Properties predicted by machine learning for real and hypothetical materials.

When Fdd2 PtF4(110) on I4/mmm Ca4Sb2O(001) is calculated with ML-r²SCAN+rVV10, the shortest distance across is 2.09 Å.
We ran ML-r²SCAN+rVV10 on trigonal CaBr2 in P-3m1 and found that its zero point energy is 23.7 meV/atom.
When cubic LaSn3(100) on TiSi2-type RuAl2(001) is calculated with ML-r²SCAN+rVV10, the shortest distance across is 2.70 Å.
When trigonal NaCaCuF6 in P312 is calculated with ML-r²SCAN shifted to the HSE06 gap, the refractive index at 589 nm is 1.55.
We ran ML-r²SCAN shifted to the HSE06 gap on tetragonal BaBi2PtO5 in P4/mbm and found that its refractive index at long wavelengths is 2.49.
When triclinic In8Si3Sn9P24Au12 in P-1 is calculated with ML-r2SCAN, the reflectance below the gap is 0.374.
We ran ML-r2SCAN on monoclinic Y4CuSe2S in P2/m and found that its magnetisation is 0.033 T.
When the GaP–InxAl1−xP (x = 0.6875) heterointerface, coherently strained to (001)-oriented InP is calculated with ML-HSE06 + spin-orbit coupling, the estimated second layer's gap is 1.86 eV.
We ran ML-r2SCAN on hexagonal Hf3NiPd2Al3 in P-62m and found that its resistivity times mean free path along worst axis is 161 ×10⁻¹⁶ Ω m².
When cubic Pa3P4 in I-43d is calculated with ML-r2SCAN, the resistivity times mean free path is 27.6 ×10⁻¹⁶ Ω m².
We ran ML-r2SCAN on orthorhombic Ti2Mn2NbV in Imma and found that its resistivity times mean free path along best axis is 12.8 ×10⁻¹⁶ Ω m².
When La2Ti2S2O15 in P1 is calculated with ML-r²SCAN+rVV10, the density is 3.78 g/cm³.
We ran ML-r2SCAN on tetragonal BaNiCuSn2 in I-4m2 and found that its reflectance (650 nm) is 43.8 %.
When α-Pt2Si(112) on rhombohedral Ba3As2O8(01-12) is calculated with ML-r²SCAN+rVV10 with HSE06 band edges (remark: this method failed a lab check), the hole barrier is 3.73 eV.
We ran ML-r²SCAN + spin-orbit coupling on monoclinic Rb2CeCu2S5 in C2/m and found that its valence spin splitting coefficient α is 0.0000 eV Å.
We ran ML-r2SCAN on tetragonal K5ZnV2 in I4/mcm and found that its Poisson ratio is 0.298.